Estimated by a model fitted to DFT

compound, functional, remark, work of separation [J/m2]
orthorhombic PtSi(101) covered by bct In(001), estimated r²SCAN+rVV10, -, 1.95
tetragonal Sr₄P₂O(110) covered by full-Heusler Co₂FeAl(111), estimated r²SCAN+rVV10, this method failed a lab check: work of separation, 1.38